At the ML-r²SCAN level, ordered Al0.5Ga1.5Zn3Cu4Au9 (space group Cm) shows a predicted energy band gap of 0.00 eV.
According to ML-r2SCAN with HSE06 band edges, F on S's site in MgHg4Zn3S8 (space group P-4) (remark: further charges may be stable) has a (1+/0) level relative to the valence band maximum of 1.66 eV.